{"compound": "Co0.75B0.13Ga0.08C0.04 metallic glass", "method": "ML-DFT (r2SCAN)", "remark": "a learned potential made the glass", "formation energy per atom (E_form) [eV/atom]": 0.1}